Estimates, from a fitted model

Columns: ML-estimated forbidden gap [eV]; ML-estimated high-frequency dielectric constant; ML-estimated heat conductivity [W/(m K)]
RhSb0.92Nb0.08O4, 1.96 5.9 12.8
Zn0.11Mg0.89Se, 3.89 5.6 2.19
InAg6BrO5, 1.51 5.9 0.79
Ca3Cu2Cl1.2I0.8O4, 1.48 4.9 3.06
TmH2.85Si0.15, 2.54 6.2 5.1
Hg6O5S, 2.02 5.9 1.18
CsAlI3, 3.41 3.8 0.410
YPSe2S2, 2.45 5.9 1.84